These calculated values have been blurred a little, so none is exact

α-quartz SiO2, substitutional Mg on the Si site complexed with a F interstitial defect; approximate HSE06 (remark: Mg_Si–F_i(-3) may not be converged; Mg_Si–F_i can rearrange into a lower defect; F_i can rearrange into a lower defect); binding energy E_b for E_F at the CBM (positive = bound): -1.32 eV
hexagonal La2O3 [P-3m1], vacancy-assisted diffusion of substitutional N on O sites, charge state +1; approximate r2SCAN; migration energy barrier E_m parallel to the (0 0 1) plane: 0.86 eV
HfZrO4 [Pc], substitutional Sc on the Hf site complexed with substitutional W on the Hf site, alloy with ordered site occupancy; approximate HSE06; binding energy E_b for Sc_Hf⁻¹ + W_Hf⁻¹ -> (Sc_Hf-W_Hf)⁻² (positive = bound): -0.34 eV
hexagonal BN, substitutional Mg on the B site complexed with the B vacancy; approximate HSE06 (remark: Mg_B–v_B(-3) may not be converged; Mg_B–v_B can rearrange into a lower defect; v_B can rearrange into a lower defect); binding energy E_b for Mg_B⁻¹ + V_B⁻² -> (Mg_B-V_B)⁻³ (positive = bound): 1.11 eV
C [Fd-3m], Al on C's site next to Sn on C's site; approximate HSE06; charge-state transition level (0/−1) referenced to the VBM: 3.72 eV
wurtzite AlN [P63mc], substitutional B on the Al site complexed with the Al vacancy; approximate HSE06 (remark: B_Al–v_Al can rearrange into a lower defect; v_Al can rearrange into a lower defect); binding energy E_b for B_Al⁰ + V_Al⁻¹ -> (B_Al-V_Al)⁻¹ (positive = bound): 0.55 eV
tetragonal rutile SnO2, Sn vacancy complexed with a H interstitial defect; approximate HSE06 (remark: the host may rearrange around v_Sn–H_i(0); v_Sn–H_i can rearrange into a lower defect); charge-state transition level (0/−2) referenced to the VBM: 2.33 eV
4H-SiC [P63mc], Sc on Si's site next to vanadium (V, which isn't a vacancy) on Si's site; approximate HSE06; binding energy E_b for E_F at midgap (positive = bound): 0.85 eV